Estimates for ideal, clean interfaces

1. Hf3AlN(010) [Cmcm]/Pd2Si(0001) [P-62m]: surrogate r2SCAN+rVV10 work of separation 4.33 J/m^2
2. P63/mmc Lu(10-11) on P42/nmc ZrO2(101): surrogate r2SCAN+rVV10 (remark: this method failed a lab check: work of separation) work of separation 2.45 J/m^2
3. Ca(111) on a scheelite-structured LiYF4(101) substrate: surrogate r2SCAN+rVV10 (remark: this method failed a lab check: a work of adhesion's change between two substrates) work of separation 0.61 J/m^2
4. TiH2(101) [I4/mmm]/Fe2B(101) [I4/mcm]: surrogate r2SCAN+rVV10 work of separation 3.39 J/m^2
5. TaB2(10-11) [P6/mmm]/InAs(111)A [F-43m]: surrogate r2SCAN+rVV10 (remark: this method failed a lab check: work of separation) work of separation 1.21 J/m^2
6. P-43m Cu3NbSe4(100) on Fm-3m CaS(100): surrogate r2SCAN+rVV10 work of separation 0.84 J/m^2
7. Ga2O3(0001) [R-3c]/MgBe2N2(0001) [P-3m1]: surrogate r2SCAN+rVV10 work of separation 2.6 J/m^2
8. BeTe(110) [F-43m]/SrIn2O4(100) [Pnma]: surrogate r2SCAN+rVV10 work of separation 1.18 J/m^2
9. Hf5Ge3(10-10) [P63/mcm]/LaGaO3(001) [Pnma]: surrogate r2SCAN+rVV10 (remark: this method failed a lab check: work of separation) work of separation 3.19 J/m^2
10. BiTi8O7(010) [Cmmm]/NbN(100) [Fm-3m]: surrogate r2SCAN+rVV10 work of separation 2.16 J/m^2
11. Ca3VN3(010) [Cmcm]/Na2Te(111) [Fm-3m]: surrogate r2SCAN+rVV10 work of separation 0.78 J/m^2
12. P6/mmm YB2(10-11) on I4/mcm Mo5Si3(100): surrogate r2SCAN+rVV10 work of separation 3.56 J/m^2